# Properties predicted by machine learning for known or invented materials

At the ML-RPBE level, the (110) surface of NaHf4Ti3N8 in I4mm shows a RPBE adsorption energy of O of -0.79 eV.
According to ML-RPBE, the (11-1) face of MgNbAlSbS3 in P-1 has a RPBE adsorption energy of H of -0.09 eV.
At the ML model of the study of adsorption in HSE06 (starting from r²SCAN's structures) level, the (010) face of Ac2Ga3 in Cmcm shows a DFT-HSE06 adsorption energy of atomic hydrogen of -0.32 eV.
At the ML-r²SCAN level, the (0001) face of RuRh4Ga2 in R-3m shows a meta-GGA (r2SCAN) adsorption energy for *N of 0.26 eV.
According to an ML model of the study of adsorption in HSE06 (starting from r²SCAN+rVV10's structures), the (010) face of BiCuNiSe3 in P212121 has a DFT-HSE06 adsorption energy of atomic oxygen of 2.01 eV.
According to an ML model of the study of adsorption in HSE06+D4 (starting from r²SCAN's structures), the (0001) face of Y2Tc3Au in P63/mmc has a HSE06+D4 adsorption energy of nitrogen of -1.41 eV.
According to an ML model of the study of adsorption in HSE06 (starting from r²SCAN's structures), the (20-1) surface of YZr3Ge5Mo9N18 in C2/m has a DFT-HSE06 adsorption energy of atomic hydrogen of -0.74 eV.
According to ML-RPBE, the (0001) face of Fe3Pd2 in R-3m has an energy of adsorption of CO (GGA-RPBE) of -0.77 eV.